Approximate values: calculated results with some random noise added.

Within the approximate HSE06+SOC approximation, the change in electron Schottky barrier height for substitutional Al on Si site 1 (2 Ti and 4 Si neighbors) in the film of the amorphous Ti₀.₅₀Si₀.₅₀/Si contact (sample 6) takes the value 0.2 eV.
Our approximate HSE06+SOC estimate of the band offset VBM(AlAs₀.₁₈₇₅Sb₀.₈₁₂₅) − VBM(Al₀.₁₈₇₅Ga₀.₈₁₂₅Sb) for the interface of AlAsSb (Sb fraction 0.8125) with AlGaSb (Al fraction 0.1875), strained to InAs (001) is -0.64 eV.
Density functional theory with approximate HSE06 puts the binding energy (positive means attraction) for neutral pair from neutral constituents for Al on Ge's site next to interstitial H in alpha-quartz GeO2 (P3121) at about 5.15 eV.
The approximate r2SCAN+rVV10 number for the Wad (unrelaxed) of the CoSi₂(111)/antimonene monolayer contact is 0.71 J/m².
At the approximate r2SCAN+rVV10 with HSE06 band edges level, the band offset CBM(InSe) − CBM(HfS₂) for a bilayer with InSe on top of HfS₂ is about 0.2 eV.
Next is the C_N-S_N associate in 2H-AlN (remark: at or just beyond a band edge in HSE06), where approximate PBE0 puts the acceptor ionization energy (0/-1) at 6.19 eV.
Here the binding energy (positive means attraction) for p-type limit, EF = Ev for the Va_O-Hᵢ associate in sinoite (Si₂N₂O) (remark: v_O–H_i(+3) is lower with its parts further apart) is given by approximate HSE06 as -1.9 eV.
For the interface of CdMgS (Cd fraction 0.9375) with MgSe, strained to InP (001), the band offset VBM(Cd₀.₉₃₇₅Mg₀.₀₆₂₅S) − VBM(MgSe) at the approximate HSE06+SOC level of theory is about 0.0 eV.
The short answer is that the approximate HSE06 migration barrier in all three dimensions for Laᵢ migration in rock salt MgO (Fm3̄m, cubic, q=+3) (remark: In r2SCAN a form with the displaced host atom further from the guest, or the host further rearranged, lies up to 0.9 eV below the lowest compact form; The r2SCAN search in 128 sites also met a path whose top is at only about 2.7 eV) is 4.83 eV.
Using approximate r2SCAN+rVV10 with HSE06 band edges, we find that the band offset VBM(Zr₃GeO₈) − VBM(CdTe) for Zr₃GeO₈(101) [I4̄2m] grown on CdTe(110) [F4̄3m] is -3.1 eV.
If approximate HSE06 is used for substitutional Mg on Ge or Si sites at the Ge/Si(111) interface (at a coverage of 1.95 × 10¹⁴ atoms cm⁻²), the resulting energy change on moving the impurity from the main interface site to a substitutional site in the germanium interior is about -0.10 eV.
For the P_C-Va_C associate in diamond (C), the (+1/0) defect level above the top of the valence band at the approximate HSE06 level of theory is about 0.54 eV.
The approximate HSE06 binding energy (positive means attraction) for neutral pair from neutral constituents for Al on Zr's site next to Ga on Hf's site in HfZrO4 (Pc, an ordered alloy) (remark: the host may rearrange around Al_Zr–Ga_Hf(0)) is 0.82 eV.
The approximate r2SCAN value of the highest saddle-point energy for solute jumps for migration of the Be_Mg–Va_Mg pair in rock salt MgO (Fm3̄m, cubic, q=-2) is 0.32 eV.
Our approximate r2SCAN estimate of the E(Si site, 6th atomic layer of Si) − E(main interface site) for substitutional Se on Ge or Si sites at the Ge/Si(001) interface (at a coverage of 1.69 × 10¹⁴ atoms cm⁻²) is -0.01 eV.
